SnGe2O6 (P-31m)
functional: ML-DFT-r2SCAN
estimated band gap: 2.40 eV

CsCl-type PrHg(100)/tetragonal Ba2SnO4(001)
functional: ML-r2SCAN+rVV10 with HSE06 band edges
remark: this method failed a lab check; 4f levels left out
electron barrier: 0.18 eV

InP/AlSb heterostructure, strained to InP (001)
functional: ML-HSE06 + SOC
remark: this method failed a lab check
hole barrier from the first layer into the second: -0.90 eV

Ca(111) on LiNbO3(11−20) (lithium niobate structure)
functional: ML-r2SCAN+rVV10
remark: this method failed a lab check
work of separation: 1.96 J/m²